Surrogate-model predictions

{"formula": "MnPt(110) (P4/mmm) grown on InN(112̄0) (P6₃mc)", "xc": "estimated r2SCAN+rVV10", "remark": "this method failed a lab check: work of separation", "work per unit area to separate the interface into two free surfaces [J/m^2]": 2.37}
{"formula": "NiMnSb(110) (F4̄3m) grown on CaTe(100) (Fm3̄m)", "xc": "estimated r2SCAN+rVV10", "remark": "this method failed a lab check: work of separation", "work per unit area to separate the interface into two free surfaces [J/m^2]": 0.69}
{"formula": "LaAlO₃(0001) (R3̄c) grown on SrTiN₂(001) (P4/nmm)", "xc": "estimated r2SCAN+rVV10", "work per unit area to separate the interface into two free surfaces [J/m^2]": 0.87}
{"formula": "YbIn(110) (Pm3̄m) grown on Cu₃Sn(001) (Pmmn)", "xc": "estimated r2SCAN+rVV10", "work per unit area to separate the interface into two free surfaces [J/m^2]": 1.97}
{"formula": "Sr(0001) (P6₃/mmc) grown on CuI(0001)B (P6₃mc)", "xc": "estimated r2SCAN+rVV10", "remark": "this method failed a lab check: work of separation", "work per unit area to separate the interface into two free surfaces [J/m^2]": 1.13}
{"formula": "Ti₃InN(110) (Pm3̄m) grown on NiB(111) (Cmcm)", "xc": "estimated r2SCAN+rVV10", "work per unit area to separate the interface into two free surfaces [J/m^2]": 4.43}
{"formula": "TbHg(110) (Pm3̄m) grown on LaAlO₃(101̄4) (R3̄c)", "xc": "estimated r2SCAN+rVV10", "remark": "this method failed a lab check: work of separation", "work per unit area to separate the interface into two free surfaces [J/m^2]": 1.93}
{"formula": "Nb(110) on AlN(11−20) (wurtzite structure)", "xc": "estimated r2SCAN+rVV10", "remark": "this method failed its lab check", "reversible work per unit area to separate the interface into two free surfaces [J/m^2]": 2.56}